Surrogate-model predictions

| compound | theory | remark | ideal work of separation [J/m2] |
|---|---|---|---|
| monoclinic As2S3 (010) covered by cubic BeS (110) | surrogate r²SCAN+rVV10 | - | 0.23 |
| Cmcm CaSO4(001) on C2/m AlNbO4(001) | surrogate r²SCAN+rVV10 | - | 0.46 |
| tetragonal BiOCl (001) covered by tetragonal CuAu (001) | surrogate r²SCAN+rVV10 | this method failed a lab check: work of separation | 0.68 |
| rhombohedral Bi2Te3 (0001) covered by hexagonal Ru (0001) | surrogate r²SCAN+rVV10 | this method failed a lab check: work of separation | 1.59 |
| hexagonal Sr (10-10) covered by hexagonal CrSb (10-10) | surrogate r²SCAN+rVV10 | - | 1.64 |
| orthorhombic BaCO3 (001) covered by cubic Ir (110) | surrogate r²SCAN+rVV10 | this method failed a lab check: work of separation | 0.58 |
| Pmn21 Cu3PSe4(010) on C2/c BiVO4(110) | surrogate r²SCAN+rVV10 | - | 0.34 |
| I4/mmm NbGa3(112) on P2/c InTaO4(110) | surrogate r²SCAN+rVV10 | this method failed a lab check: work of separation | 1.34 |
| Be (0001)/HfSi2 (101) stack | surrogate r²SCAN+rVV10 | this method has passed no lab check, and failed one on pairs that react | 2.19 |
| P63/mmc Ho(0001) on P-3m1 ZrS2(0001) | surrogate r²SCAN+rVV10 | this method failed a lab check: work of separation | 2.84 |
| SiC (100) (F-43m) covered by rhombohedral HgIn (10-14) | surrogate r²SCAN+rVV10 | this method failed a lab check: work of separation | 2.91 |
| orthorhombic CrB4 (001) covered by monoclinic TaTe2 (20-1) | surrogate r²SCAN+rVV10 | - | 1.06 |